crystal  space group  method  result
CaAu2F8  I422  ML-hybrid DFT (HSE06)  electronic permittivity 2.45
Lu4Te4SeS4  R-3m, rhombohedral  ML-DFT (r2SCAN)  electronic permittivity 9.1
Rb3LaY2S6  C2/m, monoclinic  ML-DFT (r2SCAN)  electronic permittivity by r2SCAN 4.41
Ba2Mg3F10  I2_13, cubic  ML-hybrid DFT (HSE06)  electronic permittivity 2.15
Cs2Gd2GaFe3O10  P-42m, tetragonal  ML-HSE06, on the structure from r²SCAN+U  electronic permittivity 3.79
RaSrH4  P4/nmm, tetragonal  ML-DFT (r2SCAN)  electronic permittivity 3.82
SnTe2SeO9  P4_2/mbc, tetragonal  ML-HSE06, on the structure from r²SCAN+rVV10  electronic permittivity in HSE06 3.72
K2PdBr6  Fm-3m  ML-r²SCAN and r²SCAN+rVV10  electronic permittivity 5.25
SrBeF4  Cmc21  ML-hybrid DFT (HSE06)  electronic permittivity 2.04
nickel cobalt oxide  I4_1/amd, tetragonal  ML-r²SCAN and HSE06  electronic permittivity 5.69
K2CuVSe4  Fddd  ML-DFT (r2SCAN)  electronic permittivity by r2SCAN 5.61
DyAgSe2  P-42_1m, tetragonal  ML-hybrid DFT (HSE06)  electronic permittivity 7.42